Estimates, from a fitted model

For each compound: ML-estimated bandgap [eV]; ML-estimated thermal conductivity [W/(m K)]; ML-estimated Debye temperature [K]; ML-estimated bulk modulus K [GPa]
Cd0.8334Zn0.0926Ga0.066Te1.008, 1.52, 2.00, 168, 41.2
LiAlP2S6, 3.38, 1.99, 275, 27.3
Cs2KPrCl6, 6.41, 0.68, 161, 17.2
RbBiTe2, 0.58, 0.68, 157, 27.6
Zn0.75Hg0.25Cr2S4, 1.57, 2.97, 322, 96
NaGdCdTe3, 1.80, 0.81, 159, 27.6
Nd4YBiS9, 1.58, 0.68, 276, 74
BeZn2Te3, 2.76, 7.5, 251, 55
CsSmCdS3, 3.11, 1.02, 196, 29.0
I-42d LiCuSb2S4, 1.46, 1.09, 262, 38.4
Na2ZnSnS4, 2.59, 1.94, 226, 30.1
Pnma Sb1.6Cu0.4S3, 1.15, 1.15, 229, 33.7
CsPb2Cl3.53Br1.47, 4.12, 0.326, 129, 16.1
P42/mnm Pb0.95Ge0.05O2, 1.62, 10.6, 319, 151
GeBaSe3, 1.96, 0.71, 183, 27.8
CaSn6Sb6Te6Se10, 0.69, 0.478, 179, 37.2
Ga1.8Pd0.2O3, 3.41, 6.0, 526, 189
I4/mcm SrMn0.23Ru0.77O3, 0.43, 2.10, 407, 159
In5Sb3Se6S3, 1.41, 0.62, 185, 29.7
CsTi0.42W1.58O6, 3.37, 1.31, 298, 73
Sr4Ca2NdP5, 1.42, 1.28, 302, 47.3
KPbBr3, 2.89, 0.348, 127, 16.6
Sr3Mn2O5, 2.73, 3.12, 412, 100
Li4Al4Si19, 0.79, 9.0, 569, 78
C2/c HgTe0.5W0.5O4, 3.05, 1.82, 244, 99
Cm Sr4PrB3O10, 5.67, 1.42, 401, 85
KTiCl3, 2.00, 1.12, 225, 20.9
NiGa2Se4, 1.17, 3.68, 215, 39.1
Nd(AuO2)3, 1.90, 4.40, 290, 136
P21 BrGdH2O5, 4.99, 1.36, 300, 51
AgBiPbTe3, 0.07, 0.55, 152, 39.6
TaBiN2O, 1.19, 3.94, 335, 173